Surrogate-model predictions

Task: estimate the surrogate r2SCAN+rVV10 result for hexagonal nickel arsenide (10-10) grown on orthorhombic Te2SO7 (010) (remark: this method failed a lab check: work of separation).
Answer: interfacial work of separation 0.1 J m-2

Q: What does surrogate r2SCAN+rVV10 give for P42/mnm SnO2(110) on P21/c GeS2(001)?
A: The interfacial work of separation is 0.2 J m-2.

Task: estimate the surrogate r2SCAN+rVV10 result for cubic LuPd (110) grown on tetragonal tantalum tetratelluride (100).
Answer: interfacial work of separation 1.5 J m-2

Q: What does surrogate r2SCAN+rVV10 give for a strontium (111)/barium fluoride (110) stack (remark: this method failed a lab check: a work of adhesion's change between two substrates)?
A: The interfacial work of separation is 0.5 J m-2.

Task: estimate the surrogate r2SCAN+rVV10 result for β-Co (110) grown on hexagonal LaCu2 (10-11).
Answer: interfacial work of separation 3.1 J m-2

Task: estimate the surrogate r2SCAN+rVV10 result for tetragonal molybdenum monoboride (001) grown on tetragonal magnesium fluoride (100) (remark: this method failed a lab check: work of separation).
Answer: interfacial work of separation 0.8 J m-2

Task: estimate the surrogate r2SCAN+rVV10 result for P63/mmc V2AlC(10-10) on Pnma ZrGe(010).
Answer: interfacial work of separation 2.3 J m-2

Task: estimate the surrogate r2SCAN+rVV10 result for P6222 TaGe2(0001) on P-3m1 HfSe2(0001) (remark: this method failed a lab check: work of separation).
Answer: interfacial work of separation 0.7 J m-2

Task: estimate the surrogate r2SCAN+rVV10 result for Pm-3m NdCd(111) on Fm-3m CoSi2(110).
Answer: interfacial work of separation 2.9 J m-2

Task: estimate the surrogate r2SCAN+rVV10 result for tetragonal Pd4Se (001) grown on rhombohedral indium fluoride (10-14) (remark: this method failed a lab check: work of separation).
Answer: interfacial work of separation 1.1 J m-2

Task: estimate the surrogate r2SCAN+rVV10 result for antifluorite dirhodium phosphide (100) grown on cubic strontium titanate (100) (remark: this method failed a lab check: work of separation).
Answer: interfacial work of separation 3.3 J m-2

Task: estimate the surrogate r2SCAN+rVV10 result for orthorhombic Pt2Ge3 (100) grown on cubic rubidium telluride (110) (remark: this method failed a lab check: work of separation).
Answer: interfacial work of separation 1 J m-2

Q: What does surrogate r2SCAN+rVV10 give for cubic cobalt aluminide (110) grown on monoclinic cobalt monogermanide (100)?
A: The interfacial work of separation is 3 J m-2.

Task: estimate the surrogate r2SCAN+rVV10 result for a hafnium (0001)/hafnium disilicide (111) stack (remark: this method has passed no lab check, and failed one on pairs that react).
Answer: interfacial work of separation 4.1 J m-2

Q: What does surrogate r2SCAN+rVV10 give for P42/mnm ZnF2(110) on Cmcm InBr(010)?
A: The interfacial work of separation is 0.4 J m-2.

Task: estimate the surrogate r2SCAN+rVV10 result for face-centered cubic aluminum (110) grown on trirutile magnesium antimonate (101) (remark: this method failed a lab check: work of separation).
Answer: interfacial work of separation 2.9 J m-2

Q: What does surrogate r2SCAN+rVV10 give for a zirconium (0001)/B-terminated ditantalum boride (001) stack (remark: this method has passed no lab check, and failed one on pairs that react)?
A: The interfacial work of separation is 4.6 J m-2.

Q: What does surrogate r2SCAN+rVV10 give for body-centered cubic tungsten (110) grown on cubic silicon (111) (remark: this method failed a lab check: work of separation)?
A: The interfacial work of separation is 3.8 J m-2.

Q: What does surrogate r2SCAN+rVV10 give for rhombohedral PtTe (0001) grown on monoclinic lanthanum niobate (110) (remark: this method failed a lab check: work of separation)?
A: The interfacial work of separation is 0.5 J m-2.

Task: estimate the surrogate r2SCAN+rVV10 result for cubic barium selenide (100) grown on tetragonal SmSF (001).
Answer: interfacial work of separation 0.3 J m-2

Q: What does surrogate r2SCAN+rVV10 give for cubic silicon (100) grown on hexagonal lead iodide (0001) [4H polytype]?
A: The interfacial work of separation is 0.3 J m-2.

Task: estimate the surrogate r2SCAN+rVV10 result for tetragonal tin(IV) fluoride (001) grown on cubic cesium lead fluoride (110).
Answer: interfacial work of separation 0.3 J m-2

Task: estimate the surrogate r2SCAN+rVV10 result for P21/c Co2Al9(001) on Fm-3m NaF(100) (remark: this method failed a lab check: work of separation).
Answer: interfacial work of separation 0.8 J m-2

Q: What does surrogate r2SCAN+rVV10 give for β-Ta2N (11-2-1) grown on tetragonal Cu2CdSiTe4 (110) (remark: this method failed a lab check: work of separation)?
A: The interfacial work of separation is 1.9 J m-2.

Task: estimate the surrogate r2SCAN+rVV10 result for P63/mmc Sr(10-10) on Pm-3m TiRu(100).
Answer: interfacial work of separation 2.2 J m-2

Task: estimate the surrogate r2SCAN+rVV10 result for cubic silver bromide (100) grown on tetragonal barium trisulfide (100).
Answer: interfacial work of separation 0.6 J m-2

Q: What does surrogate r2SCAN+rVV10 give for trigonal SrMg2Sb2 (0001) grown on trigonal actinium oxide (0001)?
A: The interfacial work of separation is 1 J m-2.

Task: estimate the surrogate r2SCAN+rVV10 result for rhombohedral nickel carbide (11-23) grown on 3C-Ag (110).
Answer: interfacial work of separation 2.4 J m-2

Q: What does surrogate r2SCAN+rVV10 give for tetragonal molybdenum disilicide (101) grown on rhombohedral Sb2Te2Se (0001) (remark: this method failed a lab check: work of separation)?
A: The interfacial work of separation is 0.7 J m-2.

Q: What does surrogate r2SCAN+rVV10 give for P4/mbm V3B2(100) on Pnma ZrPtGe(101)?
A: The interfacial work of separation is 4.2 J m-2.

Task: estimate the surrogate r2SCAN+rVV10 result for a barium (110)/Ta-terminated tantalum diboride (0001) stack (remark: this method has passed no lab check, and failed one on pairs that react).
Answer: interfacial work of separation 1.8 J m-2

Q: What does surrogate r2SCAN+rVV10 give for hexagonal yttrium disilicide (11-20) grown on tetragonal strontium hydride chloride (001) (remark: this method failed a lab check: work of separation)?
A: The interfacial work of separation is 0.4 J m-2.